Rough figures, taken from calculations and perturbed at random

Formula & Space group & Case & Method & Binding energy (positive if they attract) (Al_Hf(0) + F_O(+1) → Al_Hf–F_O(+1)) [eV] \\
\hline
monoclinic HfO$_{2}$ & #14 & Al$_{Hf}$–F$_{O}$ pair & approximate HSE06 & 1.02 \\